Approximate values from a learned model for possibly hypothetical materials:

compound & space group & case & functional & remark & ε(+1/0) − Ev [eV] \\
\hline
ZnSn2O5 & Cmcm, #63 & Al(Zn) defect & ML-HSE06 & further charges may be stable & 2.74 \\
BeCdSi2As3P & Cmm2, #35 & V(As) defect & ML-HSE06 & further charges may be stable & 0.42 \\
C3TeSe2 & P3m1, #156 & Ge(C) defect & ML-HSE06 & further charges may be stable & 0.10 \\
SrCaP2 & P-62m & Se on P's site & ML-r2SCAN+rVV10 with HSE06 band edges & further charges may be stable & 0.18 \\
SrCa2Se3 & P-3m1 & La on Ca's site & ML-r2SCAN+rVV10 with HSE06 band edges & further charges may be stable & 2.91 \\
As2S3 & P-1, #2 & H(i) defect & ML-r2SCAN+rVV10 with HSE06 band edges & further charges may be stable & 1.34 \\
trigonal Rb2GeF6 & - & F(i) defect & ML-HSE06 & further charges may be stable & 1.28 \\
MgCd7Te8 & F-43m, #216 & Al(Mg) defect & ML-r2SCAN+rVV10 with HSE06 band edges & further charges may be stable & 1.76 \\